Surrogate-model predictions

With ML-predicted r2SCAN+rVV10, we obtain for GeTe(11-20) [R3m] grown on GaF3(10-14) [R-3c] an interfacial work of separation of 0.54 J m-2.
With ML-predicted r2SCAN+rVV10, we obtain for HoS(100) [Fm-3m] grown on Y4C5(010) [Pbam] an interfacial work of separation of 1.51 J m-2.
With ML-predicted r2SCAN+rVV10, we obtain for Pm-3m SmRh(110) on Fm-3m Cs2SnCl6(100) (remark: this method failed a lab check: work of separation) an interfacial work of separation of 0.46 J m-2.
Calculations on TiAl3(112) [I4/mmm] grown on NbRh3(110) [Pm-3m] with ML-predicted r2SCAN+rVV10 yield an interfacial work of separation of 4.56 J m-2.
With ML-predicted r2SCAN+rVV10, we obtain for CaZrO3(001) [Pnma] grown on SiC(110) [F-43m] an interfacial work of separation of 2.2 J m-2.
With ML-predicted r2SCAN+rVV10, we obtain for a Mg(0001)/N-ended tungsten carbide-type TaN(10−12) stack (remark: this method has passed no lab check, and failed one on pairs that react) an interfacial work of separation of 2.3 J m-2.
With ML-predicted r2SCAN+rVV10, we obtain for Cu3NbS4(110) [P-43m] grown on IrSb3(110) [Im-3] an interfacial work of separation of 1.15 J m-2.
With ML-predicted r2SCAN+rVV10, we obtain for P-3m1 CaMg2Bi2(10-11) on Fm-3m K2S(111) an interfacial work of separation of 0.45 J m-2.
Calculations on TaGe2(10-10) [P6222] grown on Zn(0001) [P63/mmc] with ML-predicted r2SCAN+rVV10 yield an interfacial work of separation of 2.11 J m-2.
With ML-predicted r2SCAN+rVV10, we obtain for TiB(001) [Pnma] grown on AlB2(10-12) [P6/mmm] an interfacial work of separation of 5.41 J m-2.
With ML-predicted r2SCAN+rVV10, we obtain for Sn(101) [I41/amd] grown on HfN(100) [Fm-3m] an interfacial work of separation of 1.58 J m-2.
With ML-predicted r2SCAN+rVV10, we obtain for Fm-3m Pt(100) on Pm-3m Pd3Sn(100) an interfacial work of separation of 4.46 J m-2.
With ML-predicted r2SCAN+rVV10, we obtain for a RuAl(110)/Ti-ended Ti2SC(0001) stack (remark: this method has passed no lab check, and failed one on pairs that react) an interfacial work of separation of 4.8 J m-2.
Calculations on Be(10-11) [P63/mmc] grown on Ga2O3(100) [C2/m] with ML-predicted r2SCAN+rVV10 (remark: this method failed a lab check: work of separation) yield an interfacial work of separation of 0.95 J m-2.
With ML-predicted r2SCAN+rVV10, we obtain for Fddd SrN6(011) on Imma SiB3(010) an interfacial work of separation of 1.46 J m-2.
Calculations on Pd4Se(001) [P-421c] grown on HgIn(10-14) [R-3m] with ML-predicted r2SCAN+rVV10 yield an interfacial work of separation of 3.04 J m-2.